Rough figures, taken from calculations and perturbed at random

| Crystal | Space group | Case | Theory | Remark | Result |
|---|---|---|---|---|---|
| silicon | - | complex of Bi at a Si site and N on the Si site | approximate HSE06 | - | fixed-charge binding energy for Bi_Si(+1) + N_Si(-1) → Bi_Si–N_Si(0) 1.34 eV |
| zinc-blende InP | - | Sn substituting for In in the first coordination shell of a vacancy on the In sublattice | approximate HSE06 | Sn_In–v_In(+1) can rearrange into a lower defect; Sn_In–v_In can rearrange into a lower defect; v_In(0) can rearrange into a lower defect; the host may rearrange around v_In(0); v_In can rearrange into a lower defect | binding energy (positive if they attract) (Sn_In(+1) + v_In(0) → Sn_In–v_In(+1)) 0.51 eV |
| monoclinic HfO2 | - | Nb occupying one Hf site directly beside a single Mg atom replacing Hf | approximate HSE06 | - | binding energy (attraction positive) for Mg_Hf(-2) + Nb_Hf(+1) → Mg_Hf–Nb_Hf(-1) 1.08 eV |
| wurtzite GaN | - | Sc on the Ga sublattice paired with Mg on the Ga sublattice at nearest-neighbour distance | approximate HSE06 | - | binding energy with pair and constituents neutral 0.35 eV |
| alpha-Al2O3 | - | C_Al-V_O complex | approximate HSE06 | C_Al–v_O(+3) may not be converged; C_Al–v_O can rearrange into a lower defect | complex binding energy, C_Al(+1) + v_O(+2) → C_Al–v_O(+3) 0.07 eV |
| diamond (C) | - | vacancy of C next to a vacancy of C | approximate HSE06 | - | stabilization energy of the pair in v_C(+1) + v_C(+1) → v_C–v_C(+2) 3.53 eV |
| monoclinic ZrO2 | - | complex of C occupying one O site and the Ga_Zr substitutional defect at nearest-neighbour separation | approximate HSE06 | - | binding energy of the +1 complex 1.89 eV |
| α-quartz SiO2 | - | S_O substitution beside substitutional C on the Si sublattice | approximate HSE06 | C_Si–S_O can rearrange into a lower defect; the host may rearrange around C_Si–S_O(+2); S_O(+2) may not be converged; the host may rearrange around S_O(+2) | binding energy for E_F pinned at the valence band's top 1.58 eV |
| 4H-SiC | P63mc | Ga substituting for Si immediately neighbouring Cl at a site normally held by C | approximate HSE06 | - | binding energy with pair and constituents neutral 3.64 eV |
| bixbyite In2O3 | - | Al occupying one In site directly beside substitutional W on the In site | approximate HSE06 | - | neutral binding energy 0.14 eV |
| wurtzite AlN | - | vacancy on the N site beside a C atom occupying a N site | approximate HSE06 | - | binding energy for C_N(0) + v_N(+3) → C_N–v_N(+3) 0.58 eV |
| bulk 2H-WSe2 | - | Ta_W substitution paired with a missing tungsten atom | approximate HSE06 | - | reaction energy gain for Ta_W(-1) + v_W(-1) → Ta_W–v_W(-2) 0.17 eV |
| hexagonal BN | - | O on N's site next to Si on B's site | approximate HSE06 | - | binding energy associated with O_N(+1) + Si_B(+1) → O_N–Si_B(+2) -0.48 eV |
| HfZrO4 | Pc | Y substituting for Zr and Y on the Zr sublattice side by side, an ordered alloy | approximate HSE06 | - | neutral binding energy 0.37 eV |
| InGaZnO4 | P2/m | fluorine atom at an interstitial site beside a lithium atom occupying a zinc site, an ordered alloy | approximate HSE06 | Li_Zn–F_i(+2) can rearrange into a lower defect; Li_Zn–F_i can rearrange into a lower defect; F_i can rearrange into a lower defect | Fermi-level-dependent binding energy at the valence band's top 0.46 eV |
| CuAu-I ordered InGaAs2 | P-4m2 | V_In defect and Sn on the In sublattice on neighbouring sites, an ordered alloy | approximate HSE06 | Sn_In–v_In can rearrange into a lower defect; v_In can rearrange into a lower defect | neutral-state association energy 0.73 eV |
| beta-Ga2O3 | - | C on O's site next to Zr on Ga's site | approximate HSE06 | - | charge-neutral pair binding energy 0.2 eV |
| wurtzite ZnO | - | Cl_O-N_O pair | approximate HSE06 | - | binding energy of the pair in charge state +1 0.11 eV |
| rutile SnO2 | P42/mnm | nearest-neighbour configuration of the F_O substitutional defect and a vacancy left by a missing O atom | approximate HSE06 | - | pair binding energy (F_O(+1) + v_O(+2) → F_O–v_O(+3)) -0.37 eV |
| zinc-blende GaAs | - | Si on As's site next to interstitial H | approximate HSE06 | - | complex binding energy for total charge 0 0.85 eV |
| zinc-blende SiGe | F-43m | B_Ge-P_Ge complex, an ordered alloy | approximate HSE06 | - | association energy for B_Ge(-1) + P_Ge(+1) → B_Ge–P_Ge(0) 0.37 eV |
| Si2N2O | Cmc21 | V_O defect with the N-on-O substitution as its nearest neighbour | approximate HSE06 | - | binding energy of the +1 complex 1.6 eV |
| bixbyite Sc2O3 | - | F_O-Si_Sc pair | approximate HSE06 | - | association energy for F_O(+1) + Si_Sc(+1) → F_O–Si_Sc(+2) 0.33 eV |
| quartz-type GeO2 | - | nearest-neighbor pair of substitutional N on the O sublattice and a N_O substitution | approximate HSE06 | the host may rearrange around N_O–N_O(+2) | energy gain upon N_O(+1) + N_O(+1) → N_O–N_O(+2) 3.25 eV |